Task: estimate the ML-r²SCAN on a learned potential's paths result for Nb migration by the vacancy mechanism in Sc2NbVIr4Sb4 (I-4) (path: the easiest).
Answer: barrier height for migration 3.08 eV

Q: What does ML-r²SCAN+rVV10 with HSE06 band edges give for Ni(111) on β-gallia-type Ga₂O₃(010)?
A: The E_c − E_F at the interface is 1.23 eV.

Q: What does ML-r²SCAN give for Co4NiIr5 (Amm2)?
A: The compression modulus is 275 GPa.

Q: What does ML-r²SCAN give for the interchange of one Ni atom and one Zn atom in NiZnSn₂ (P2₁/m) (charge: 0)?
A: The close anti-site pair energy is 0.81 eV.

Q: What does ML-r²SCAN give for amorphous Mg-Si-Ta-O (cation ratio Mg:Si:Ta = 64:26:10) (remark: a learned potential made the glass)?
A: The energy of formation is -2.93 eV atom⁻¹.

Q: What does ML-r²SCAN+rVV10 give for amorphous As39S38Te23 (remark: a learned potential made the glass)?
A: The formation energy E_f is 0.01 eV atom⁻¹.

Q: What does an ML model of a dielectric-dependent hybrid+SOC give for the junction between Ba₀.₅Sr₀.₅ZrO₃ and SrSnO₃ on a (001) KNbO₃ substrate (remark: this method failed a lab check)?
A: The CBM of SrSnO₃ relative to Ba₀.₅Sr₀.₅ZrO₃ is -1.32 eV.

Q: What does ML-r²SCAN+rVV10 with HSE06 band edges give for a hexagonal BeO(101̄0)/trigonal BiPO₄(101̄0) stack?
A: The VBM of BeO relative to BiPO₄ is 0.41 eV.

Q: What does ML-r²SCAN with HSE06's shift give for amorphous Ta₂₄Si₉.₈O₃₉N₂₇.₁ (remark: a learned potential made the glass; this method failed a lab check)?
A: The estimated Tauc band gap is 3.42 eV.

Task: estimate the ML-r²SCAN+rVV10 result for Tl₂Ga₂SnP₃S₁₆ (Pmmm) (remark: without LO-TO splitting).
Answer: highest optical phonon frequency at Γ 597 cm-1

Q: What does ML-r²SCAN give for Ga in the Cu matrix (T = 750 K)?
A: The grain boundary segregation free energy is -0.22 eV.

Q: What does ML-r²SCAN and r²SCAN+rVV10 give for CrTe3As2O17 (P21)?
A: The ε_inf is 4.31.

Task: estimate the ML-r²SCAN result for K₃Li₃As₂ (P3m1).
Answer: shear modulus G 10.1 GPa

Task: estimate the ML-r²SCAN result for MgNi3(SeO3)4 (P-1).
Answer: electron effective mass 9.7 m0

Q: What does ML-HSE give for amorphous Si77La23 oxynitride with 18% N (remark: a learned potential made the glass)?
A: The estimated bandgap with tail states is 4.72 eV.

Task: estimate the ML-r²SCAN result for a Ti₂Ge(211) slab (I4/mcm).
Answer: surface energy γ 1.99 J/m^2

Q: What does ML-r²SCAN with HSE06 band edges give for aluminum on the copper site in CuBeAlO₃ (P1̄) (remark: further charges may be stable)?
A: The acceptor ionization energy (1−/0) is 3.08 eV.

Task: estimate the ML-HSE result for K₁₁Bi₅O₁₂ (P1̄).
Answer: estimated bandgap energy 2.23 eV

Task: estimate the ML-r²SCAN result for an Y₇Fe₂Se₂(010) slab (Imm2).
Answer: workfunction 3.15 eV

Q: What does ML-r²SCAN+rVV10 give for Be2H3Cl (Pmm2)?
A: The electron effective mass is 0.62 m0.

Task: estimate the ML model of a dielectric-dependent hybrid+SOC result for the junction between BaZr₀.₂₅Ti₀.₇₅O₃ and LaGa₀.₇₅Sc₀.₂₅O₃ on a (001) PbSnO₃ substrate (remark: this method failed a lab check).
Answer: CBM of LaGa₀.₇₅Sc₀.₂₅O₃ relative to BaZr₀.₂₅Ti₀.₇₅O₃ 2.70 eV

Task: estimate the ML-r²SCAN result for the a-SiO₂/a-HfO₂ interface with Po–Nb oxide interlayer (cation ratio 75:25) (remark: a learned potential made the glass; this method failed a lab check; the HfO2 is largely crystalline).
Answer: gate threshold voltage shift -0.855 V

Q: What does ML-r²SCAN on a learned potential's paths give for aluminum diffusing interstitially in AlGaSe₂ (I4̄2d) (ion charge: 1, path: the easiest)?
A: The barrier height for migration is 0.75 eV.

Q: What does ML-r²SCAN give for the (0001) surface of Ba2HoBiO6 (R-3) (remark: 4f levels left out)?
A: The IP is 4.02 eV.